Estimated by a model fitted to DFT

Crystal	Case	Theory	Binding energy (positive if they attract) (Cl_C(+2) + N_Si(+1) → Cl_C–N_Si(+3)) [eV]
zinc-blende carborundum	C-site Cl neighboring Si-site N	ML-predicted HSE	1